Estimates for ideal, clean interfaces

Task: estimate the estimated r2SCAN+rVV10 result for Al(111) on Al-ended Nb2AlC(0001) (211 MAX structure) (remark: this method has passed no lab check, and failed one on pairs that react).
Answer: interfacial cleavage energy 2.38 J/m²

Task: estimate the estimated r2SCAN+rVV10 result for Pm-3m SrHg(111) on Fm-3m YH2(111).
Answer: work of separation (WoS) 1.01 J/m²

Q: What does estimated r2SCAN+rVV10 give for the tetragonal BaNb$_4$O$_6$(001)/trigonal Er$_2$O$_2$Se(01$\bar{1}$1) interface (remark: this method failed a lab check: work of separation)?
A: The work of separation (WoS) is 1.06 J/m².

Q: What does estimated r2SCAN+rVV10 give for the orthorhombic TiSi(001)/rhombohedral RbLuO$_2$(10$\bar{1}$4) interface (remark: this method failed a lab check: work of separation)?
A: The work of separation (WoS) is 1.29 J/m².

Task: estimate the estimated r2SCAN+rVV10 result for the hexagonal HfB$_2$(10$\bar{1}$1)/monoclinic Cu$_2$SiS$_3$(010) interface (remark: this method failed a lab check: work of separation).
Answer: work of separation (WoS) 1.89 J/m²

Q: What does estimated r2SCAN+rVV10 give for the cubic TaC(100)/rhombohedral NaErS$_2$(10$\bar{1}$4) interface (remark: this method failed a lab check: work of separation)?
A: The work of separation (WoS) is 0.7 J/m².

Q: What does estimated r2SCAN+rVV10 give for I4/mcm Mo5Si3(100) on Pm-3m YZn(100)?
A: The work of separation (WoS) is 3.52 J/m².

Q: What does estimated r2SCAN+rVV10 give for Fm-3m NaI(100) on Cmcm BaZnOS(010)?
A: The work of separation (WoS) is 0.3 J/m².

Task: estimate the estimated r2SCAN+rVV10 result for P63mc CdSe(11-20) on I-42d CuGaSe2(101).
Answer: work of separation (WoS) 0.44 J/m²

Q: What does estimated r2SCAN+rVV10 give for the trigonal SrZn$_2$P$_2$(10$\bar{1}$1)/wurtz-stannite Cu$_2$CdSiS$_4$(010) interface?
A: The work of separation (WoS) is 0.47 J/m².

Task: estimate the estimated r2SCAN+rVV10 result for the rhombohedral KPrTe$_2$(10$\bar{1}$4)/cubic BP(110) interface.
Answer: work of separation (WoS) 0.76 J/m²

Task: estimate the estimated r2SCAN+rVV10 result for the tetragonal PdHg(101)/bcc Cs(100) interface.
Answer: work of separation (WoS) 0.97 J/m²

Q: What does estimated r2SCAN+rVV10 give for the tetragonal ZrO$_2$(100)/cubic RbH(110) interface?
A: The work of separation (WoS) is 0.95 J/m².

Task: estimate the estimated r2SCAN+rVV10 result for the monoclinic Ni$_3$Sn$_4$(001)/hexagonal TiB$_2$(10$\bar{1}$2) interface.
Answer: work of separation (WoS) 3.2 J/m²

Q: What does estimated r2SCAN+rVV10 give for the orthorhombic LaRh(010)/orthorhombic PtGe$_2$(010) interface?
A: The work of separation (WoS) is 2.29 J/m².

Task: estimate the estimated r2SCAN+rVV10 result for the cubic LaRh$_2$(100)/cubic LiBr(100) interface (remark: this method failed a lab check: work of separation).
Answer: work of separation (WoS) 0.67 J/m²

Q: What does estimated r2SCAN+rVV10 give for the fcc Cu(111)/cubic antiperovskite Ca$_3$PN(110) interface (remark: this method failed a lab check: work of separation)?
A: The work of separation (WoS) is 1.12 J/m².

Q: What does estimated r2SCAN+rVV10 give for the tetragonal Pd$_4$S(001)/fcc Rh(100) interface?
A: The work of separation (WoS) is 4.24 J/m².

Task: estimate the estimated r2SCAN+rVV10 result for the cubic Fe(110)/orthorhombic FeSe$_2$(001) interface (remark: this method failed a lab check: work of separation).
Answer: work of separation (WoS) 2.83 J/m²

Q: What does estimated r2SCAN+rVV10 give for the CsCl-type PrHg(111)/TiSi2-type RuAl$_2$(001) interface (remark: this method failed a lab check: work of separation)?
A: The work of separation (WoS) is 2.34 J/m².

Q: What does estimated r2SCAN+rVV10 give for P6/mmm BaAg5(10-10) on P-62m TaN(11-20)?
A: The work of separation (WoS) is 1.82 J/m².

Q: What does estimated r2SCAN+rVV10 give for Ta(110) on LaGaO3(100) (orthorhombic perovskite structure) (remark: this method failed a lab check: a work of adhesion's change between two substrates)?
A: The interfacial cleavage energy is 2.9 J/m².

Q: What does estimated r2SCAN+rVV10 give for the tetragonal Pr$_2$O$_2$Te(101)/fergusonite GdNbO$_4$(010) interface?
A: The work of separation (WoS) is 0.71 J/m².

Task: estimate the estimated r2SCAN+rVV10 result for the A15 Nb$_3$Te(111)/hexagonal Co(0001) interface.
Answer: work of separation (WoS) 3.54 J/m²

Task: estimate the estimated r2SCAN+rVV10 result for Fd-3m YNi2(111) on Fm-3m LiI(100) (remark: this method failed a lab check: work of separation).
Answer: work of separation (WoS) 0.95 J/m²

Task: estimate the estimated r2SCAN+rVV10 result for the hexagonal LaZn$_5$(11$\bar{2}$1)/fcc Al(111) interface.
Answer: work of separation (WoS) 2.01 J/m²

Task: estimate the estimated r2SCAN+rVV10 result for Fm-3m TaN(100) on P2/c ScNbO4(010) (remark: this method failed a lab check: work of separation).
Answer: work of separation (WoS) 1.72 J/m²

Task: estimate the estimated r2SCAN+rVV10 result for the rhombohedral MoB$_2$(01$\bar{1}$2)/tetragonal CuAlS$_2$(101) interface (remark: this method failed a lab check: work of separation).
Answer: work of separation (WoS) 1.55 J/m²

Task: estimate the estimated r2SCAN+rVV10 result for the NaTl-type LiGa(111)/tetragonal TaO$_2$(110) interface.
Answer: work of separation (WoS) 1.23 J/m²

Task: estimate the estimated r2SCAN+rVV10 result for Pnnm CuSe2(010) on P63/mmc CuS(0001).
Answer: work of separation (WoS) 0.85 J/m²

Q: What does estimated r2SCAN+rVV10 give for the hexagonal YCu$_5$(10$\bar{1}$0)/orthorhombic YGe$_3$(010) interface?
A: The work of separation (WoS) is 3.03 J/m².

Q: What does estimated r2SCAN+rVV10 give for P-3m1 Ag2F(10-10) on Fddd TiSi2(010)?
A: The work of separation (WoS) is 2.16 J/m².